Surrogate-model predictions

With estimated r2SCAN+rVV10, we obtain for Zr(0001)/Mo-terminated Mo3Si(110) (remark: this method has passed no lab check, and failed one on pairs that react) an interfacial work of separation of 4.4 J/m^2.
With estimated r2SCAN+rVV10, we obtain for perovskite Ti3AlC(110) on top of tetragonal AuI(001) (remark: this method failed a lab check: work of separation) an interfacial work of separation of 1.8 J/m^2.
With estimated r2SCAN+rVV10, we obtain for Fm-3m ScB12(111) on P63/mmc Ti2GaC(0001) an interfacial work of separation of 8.4 J/m^2.
With estimated r2SCAN+rVV10, we obtain for Heusler Co2MnGe(110) on top of tetragonal RuIn3(101) (remark: this method failed a lab check: work of separation) an interfacial work of separation of 2.7 J/m^2.
Calculations on I4/mcm Ta2Si(211) on Pm-3m SrMg(111) with estimated r2SCAN+rVV10 yield an interfacial work of separation of 2.2 J/m^2.
With estimated r2SCAN+rVV10, we obtain for cubic YP(100) on top of cubic Fe(111) an interfacial work of separation of 2.2 J/m^2.
With estimated r2SCAN+rVV10, we obtain for orthorhombic SrSn(001) on top of orthorhombic CrB(111) an interfacial work of separation of 1.8 J/m^2.
With estimated r2SCAN+rVV10, we obtain for cubic LaCd(110) on top of orthorhombic SrNbO3(010) an interfacial work of separation of 1.7 J/m^2.
Calculations on orthorhombic Al4CO4(010) on top of tetragonal NiF2(101) with estimated r2SCAN+rVV10 yield an interfacial work of separation of 1.5 J/m^2.
Calculations on cubic SnTe(111) on top of orthorhombic Ag2BaSnS4(010) with estimated r2SCAN+rVV10 yield an interfacial work of separation of 0.4 J/m^2.
With estimated r2SCAN+rVV10, we obtain for rhombohedral Ti2O3(01-12) on top of B2 HoRh(100) an interfacial work of separation of 2.7 J/m^2.
With estimated r2SCAN+rVV10, we obtain for F-43m AlSb(111)B on Immm CsS(010) an interfacial work of separation of 0.5 J/m^2.